Estimates, from a fitted model

Columns: ML-estimated formation enthalpy per atom [eV/atom]; ML-estimated characteristic Debye temperature [K]; ML-estimated highest zone-centre phonon frequency [cm-1]; ML-estimated bulk modulus K [GPa]; ML-estimated melting point T_m [K]
Li4OsS5 (space group I4/m, No. 87) is -1.0 287 460 37 1041
AlBr is -0.9 213 300 19 698
PO2 is -2.2 350 1300 25 613
Ce2ZnNi9 is -0.33 353 300 140 1494
Cs3AlCr2I12 is -1.0 104 290 11 745
VGa2Fe3 is -0.22 432 300 170 1419
Tl2Rh3 (space group P6_3/mmc, No. 194) is -0.02 227 240 130 1344
FeAg2PdO4 (space group I-42m, No. 121) is -0.8 279 630 140 1300
Ca3Rh4 is -0.37 284 260 100 1411
RhPO4 is -1.8 485 1100 90 1306
Sb3Pd2 is -0.42 221 200 100 1025
DyGa6Si6 is -0.15 380 380 80 906
Cd3Bi2H4W2O14 is -1.5 266 1800 70 1036
HfIn1.22P1.78 is -0.74 272 350 71 1405
Ag2PdF6 (space group C2/m, No. 12) is -1.3 194 560 37 674
Cu2PHSe5 is -0.16 210 1300 35 701